Values estimated by a neural network for possibly hypothetical materials (not simulated directly):

Calculations on CaGaPd5P2 (P4/mmm) with ML-DFT-r2SCAN yield an absorption of a small sphere in water (700 to 1350 nm) of 4.21 μm²/μm³.
With ML-DFT-r2SCAN, we obtain for BaZn3Ag4 (P4/mmm) an absorption of a small sphere in water (700 to 1350 nm) of 3.20 μm²/μm³.
Calculations on Mo3GaC (Pm-3m) with ML-DFT-r2SCAN yield an absorption of a small sphere in water (700 to 1350 nm) of 4.11 μm²/μm³.
With ML-DFT-r2SCAN, we obtain for HoNbSnN (P-3m1) an absorption of a small sphere in water (700 to 1350 nm) of 4.98 μm²/μm³.